According to ML-r²SCAN+rVV10, F-43m InP(110) on P63mc MgTe(11-20) (remark: this method failed a lab check) has a separation work of 0.64 J/m2.
At the ML model of the study of adsorption in HSE06 (starting from r²SCAN's structures) level, the (0001) surface of GeZrNi2As3 (R3m) shows an E_ads of COOH (HSE06) of -0.39 eV.
According to ML-DFT-r2SCAN, largely disordered Al3Rh on amorphous Al2O3 (remark: a learned potential made the glass) has an unrelaxed W_sep of 2.08 J/m2.
According to an ML model of a dielectric-dependent hybrid+SOC, the junction between LaAlO3 and LaGa0.5In0.5O3 grown on Sr0.5Pb0.5Zr0.75Ge0.25O3(001) (remark: this method failed a lab check) has a CBO (LaGa0.5In0.5O3 relative to LaAlO3) of -0.06 eV.
According to ML-DFT-r2SCAN, rhombohedral V6C2N (R3m) has a formation energy of -0.71 eV per atom.
At the ML-DFT-r2SCAN level, the Er5Ga3/InAs(110) interface shows an interfacial energy γ of -1.54 J/m2.
At the ML model of a learned potential level, amorphous Si77Ta18Al5 oxide shows a volumetric mass density of 3.06 g/cm^3.
At the ML-DFT-r2SCAN level, a dilute Zn solute in As (I41/amd) shows a dissolution energy from the elemental solute of -0.11 eV.
At the ML-DFT-r2SCAN level, Ba2Gd2Te4O13 (C2/c) (remark: without LO-TO splitting) shows a highest-frequency Γ mode without LO–TO splitting of 789 1/cm.
According to ML-DFT-r2SCAN, the HfSn/ZnS(001) interface has an interfacial energy γ of -0.07 J/m2.
At the ML-HSE06 on a learned potential's paths level, Mg migration by the vacancy mechanism in HgMg4Te5 (R3m) (charge: 2, path: the easiest) shows a migration energy ΔEm of 0.84 eV.
At the ML-r²SCAN+rVV10 level, monoclinic Sn12CuTe10Se7 (C2/m) shows a shear modulus of elasticity of 18.5 GPa.
According to ML-HSE06+SOC, the junction between In0.0625Al0.5Ga0.4375As and MgSe grown on Si0.25Ge0.75(110) (remark: this method failed a lab check) has a CBO (MgSe relative to In0.0625Al0.5Ga0.4375As) of -0.09 eV.
At the ML-r²SCAN+rVV10 level, a BaTiF6(11-20) (R-3m)/BaAg2O2(101) (I41/amd) junction (remark: this method failed a lab check) shows a separation work of 0.42 J/m2.
At the ML model of a dielectric-dependent hybrid+SOC level, the junction between Y0.5Bi0.5ScO3 and CaSnO3 grown on BiScO3(001) (remark: this method failed a lab check) shows a CBO (CaSnO3 relative to Y0.5Bi0.5ScO3) of -1.12 eV.
According to ML-r²SCAN+rVV10, amorphous As87Ga10Zn3 oxide (remark: a learned potential made the glass) has a volumetric mass density of 4.11 g/cm^3.